Calculated results with some random noise added

Task: estimate the approximate r2SCAN result for the B interstitial in C54 TiSi2.
Answer: hopping barrier for long-range diffusion (along [1 1 0]) 1.57 eV

Task: estimate the approximate r2SCAN result for Sn hopping via vacancies in GaAs (F-43m) (zinc-blende, on Ga's site, paired with a vacancy of Ga, charge -2).
Answer: long-range migration barrier (in all three dimensions) 2.5 eV

Q: What does approximate HSE06 give for interstitially diffusing Si carrying total charge +4 in monoclinic HfO2?
A: The diffusion barrier (within the (1 0 0) plane) is 2.39 eV.

Task: estimate the approximate r2SCAN result for the F interstitial in Ti (hcp).
Answer: kinetic barrier to long-range diffusion (in all three dimensions) 1.91 eV

Q: What does approximate r2SCAN give for interstitial As in the -1 charge state in C (Fd-3m) (diamond-cubic) (remark: The program warned of excitonic_instability at the lowest form or on the highest hop, so an electronic state may not be the lowest; At the highest saddle the closed shell isn't the lowest electronic state; If the spin changes on the way, to 2 unpaired electrons, the barrier in r2SCAN could be as low as 7.31 eV; If the spin changes on the way, to 2 unpaired electrons, the barrier in HSE06 could be as low as 7.57 eV)?
A: The migration enthalpy (in all three dimensions) is 8.3 eV.

Task: estimate the approximate r2SCAN result for migration of interstitial He in TaC (Fm-3m) (rock-salt).
Answer: migration barrier (in all three dimensions) 0.49 eV

Q: What does approximate r2SCAN give for interstitial Ag diffusion in BN (F-43m) (zinc-blende, charge 0, unpaired electrons: 1)?
A: The long-range migration barrier (in all three dimensions) is 3 eV.

Q: What does approximate HSE06 give for B interstitial in charge state +1 in GaP (F-43m) (zinc-blende)?
A: The migration barrier (in all three dimensions) is 0.52 eV.

Task: estimate the approximate r2SCAN result for Al_i^+3 in ZnTe (F-43m) (zinc-blende) (remark: In r2SCAN a form with the displaced host atom further from the guest, or the host further rearranged, lies up to 0.5 eV below the lowest compact form).
Answer: hopping barrier for long-range diffusion (in all three dimensions) 0.89 eV

Q: What does approximate r2SCAN give for Br migration by the interstitial mechanism in SnO (P4/nmm) (tetragonal, charge -1) (remark: The lowest form's or the saddle's largest moves, in the smaller cell and then in HSE06, add up to over 0.8 Å, so HSE06's value is less sure)?
A: The diffusion barrier (within the (0 0 1) plane) is 0.21 eV.

Q: What does approximate r2SCAN give for Mn_Al–V_Al pair in Al (fcc)?
A: The rate-limiting migration barrier (in all three dimensions) is 1.07 eV.

Q: What does approximate r2SCAN give for He on interstitial sites [0] in SrTiO3 (I4/mcm) (tetragonal)?
A: The activation energy for migration (in all three dimensions) is 0.89 eV.